SrSnTeS6 (P312, #149), temperature: 300 K by ML-r²SCAN => 100 × τ_4ph⁻¹/τ_total⁻¹ for heat-carrying modes 5.68